Output of a DFT surrogate (not simulated directly).

ML-r2SCAN+rVV10 with HSE06 band edges run on P-3m1 SrMg2N2 (10-11)/Pnma GdScO3 (100) heterointerface (remark: 4f levels left out) finished: valence offset (film less substrate) = 2.59 eV